Machine-learning estimates, not calculations

m-HfO2, zirconium–selenium defect pair (Zr_Hf–Se_O) by ML-predicted hybrid DFT (HSE06) (remark: shallow levels aren't counted) → (+2/+4) CTL above the VBM 1.15 eV
β-Ga2O3 (space group C2/m, no. 12), iron–molybdenum defect pair (Fe_i–Mo_Ga) by surrogate hybrid DFT (HSE06) (remark: shallow levels aren't counted) → (0/+1) CTL above the VBM 3.78 eV
hexagonal GeO2, yttrium–tin defect pair (Y_Ge–Sn_Ge) by ML-predicted hybrid DFT (HSE06) (remark: shallow levels aren't counted) → (0/+1) CTL above the VBM 1.31 eV
Ge, potassium–indium defect pair (K_i–In_Ge) by ML-estimated hybrid DFT (HSE06) → complex binding energy (n-type limit, E_F = E_c, positive means attraction) 0.43 eV
Si, palladium–gold defect pair (Pd_Si–Au_Si) by ML-predicted hybrid DFT (HSE06) (remark: shallow levels aren't counted) → (-2/-1) CTL above the VBM 1.08 eV
ZrN (space group Fm-3m), Sr migration by the vacancy mechanism, rock-salt, on N's site, paired with a vacancy of N by ML-estimated DFT (r2SCAN) → migration barrier 3.76 eV
3C-SiC (space group F-43m, no. 216), bismuth–silver defect pair (Bi_Si–Ag_C) by ML-predicted hybrid DFT (HSE06) (remark: shallow levels aren't counted) → (-1/0) CTL below the CBM 0.88 eV
rutile TiO2, lithium–copper defect pair (Li_i–Cu_Ti) by surrogate hybrid DFT (HSE06) → complex binding energy ((Cu_Ti–Li_i)′ formed from Cu_Ti′′ + Li_i•, positive means attraction) 0.4 eV
θ-Al2O3 (space group C2/m, no. 12), carbon–carbon defect pair (C_i–C_Al) by ML-predicted hybrid DFT (HSE06) → complex binding energy (neutral defects, positive means attraction) 3.83 eV
GaAs, yttrium–silver defect pair (Y_Ga–Ag_Ga) by ML-hybrid DFT (HSE06) (remark: shallow levels aren't counted) → acceptor ionization energy (-1/0) 0.26 eV
wurtzite AlN (space group P63mc), Mn on Al's site next to a vacancy of N by estimated hybrid DFT (HSE06) → complex binding energy ((Mn_Al–V_N)• formed from Mn_Al× + V_N•, positive means attraction) 0.96 eV
cubic diamond (C), lithium–vacancy defect pair (Li_i–V_C) by ML-hybrid DFT (HSE06) → complex binding energy (neutral defects, positive means attraction) 7.14 eV